Machine-learning estimates, not calculations

[estimated HSE06] monoclinic HfO2, oxygen interstitial beside a lithium interstitial: binding energy (positive if they attract) (between neutral defects) = 3.19 eV
[estimated HSE06] monoclinic ZrO2, tantalum in place of one zirconium atom beside a phosphorus atom occupying a zirconium site: binding energy of the pair in charge state 0 = 0.37 eV